Estimates, from a fitted model

# ML-estimated Debye temperature θ_D [kelvin]
BaNi0.8Cu0.2S2 280
O1 Ru1 Sb1 Sm1 290
As1 Nb1 Se1 (Pnma, #62) 340
Co2 Ga2 Nd1 (P4/nmm, #129) 310
Ag3 S3 Tm1 200
YIrSi3 380
Sc0.2Lu0.8HfSn 240
Zr2KS 280
Mo<sub>0.85</sub>Zr<sub>0.15</sub>B<sub>2</sub> 780
Au1 Gd1 P1 250
P3 Ru1 570
N2 Pr1 400
Mg2 Pt3 Si1 300
YAl2Sr5 190
Sr2CuTe0.61W0.39O6 400
Ba1 Bi2 Rh2 150